Learned estimates of DFT results for materials that may not exist (not first-principles results):

monoclinic Sr7W4O19 (C2/m, no. 12); ML-r2SCAN meta-GGA; hole mass 5.3 m_e